Calculated results with some random noise added

Sb atom at an interstitial site, q = +5 in Y2O3 (Ia-3) (bixbyite) was studied in approximate HSE06 (remark: r2SCAN's barrier changed by -0.42 eV from the smaller supercell to the larger, so it may not be converged in the cell's size; In r2SCAN a form with the displaced host atom further from the guest, or the host further rearranged, lies up to 0.3 eV below the lowest compact form), where its migration energy (in all three dimensions) equals 1.75 eV.

Within approximate r2SCAN, B on Si moving with a neighbouring V_Si in fluorite-type NiSi2 is found to have a rate-limiting migration barrier (in all three dimensions) of 1.38 eV.

The 0 state of Ru atom at an interstitial site in Si (diamond-cubic, unpaired electrons: 2) was studied in approximate HSE06 (remark: By the program's test, r2SCAN's top is a crossing of two electronic states, and not a smooth saddle), where its rate-limiting migration barrier (in all three dimensions) equals 0.85 eV.

La on interstitial sites, q = +3 in BN (hexagonal) was studied in approximate r2SCAN, where its migration barrier (within the (0 0 1) plane) equals 0.16 eV.

Within approximate HSE06, interstitial Mn with charge +3 in HfSiO4 (I41/amd) (zircon-type, unpaired electrons: 4) is found to have a migration barrier (along [0 0 1]) of 0.55 eV.

Co on interstitial sites [+1] in germanium (unpaired electrons: 2) was studied in approximate r2SCAN (remark: The search reached its limit of time before it had tried every likely hop, so a lower path is likelier than usual), where its migration barrier (in all three dimensions) equals 0.45 eV.

Interstitial Ru, q = +1 in Si2N2O (orthorhombic, unpaired electrons: 3) was studied in approximate HSE06, where its hopping barrier for long-range diffusion (along [0 0 1]) equals 1.31 eV.

Mobile interstitial Ni in the +2 charge state in TiO2 (anatase, unpaired electrons: 2) was studied in approximate r2SCAN, where its diffusion barrier (in all three dimensions) equals 0.34 eV.